Machine-learning estimates, not calculations

diamond cubic Si, Mo substituting for Si next to an extra, interstitial N atom / ML-estimated HSE06 / charge-conserving binding energy for Mo_Si(0) + N_i(0) → Mo_Si–N_i(0) 1.31 eV
crystalline InGaZnO4, with Ga and Zn ordered in rows, nearest-neighbour pair of Ti substituting for In and a single W atom replacing Ga / ML-estimated HSE06 / energy lowering upon pairing, Ti_In(+1) + W_Ga(+3) → Ti_In–W_Ga(+4) -0.64 eV
monoclinic ZrO2 (space group P21/c), complex of As replacing an O atom and Si substituting for Zr / ML-estimated HSE06 / fixed-charge binding energy for As_O(+7) + Si_Zr(0) → As_O–Si_Zr(+7) 2.49 eV
4H-SiC, B_C-N_i complex / ML-estimated HSE06 / binding energy (Fermi level at the valence band's top) 3.52 eV
HfZrO4 (space group Pc), nearest-neighbour configuration of Na substituting for Zr and the F-on-O substitution, an ordered alloy / surrogate HSE06 / complex binding energy for total charge +1 0.7 eV
HfO2 (space group Pca21), complex of zirconium substituting for hafnium and interstitial fluorine / estimated HSE06 / pair binding energy for a Fermi level at the conduction band's bottom -0.35 eV
θ-Al2O3, W_Al substitutional defect adjacent to P at a site normally held by Al / estimated HSE06 / complex binding energy, P_Al(0) + W_Al(0) → P_Al–W_Al(0) 0.73 eV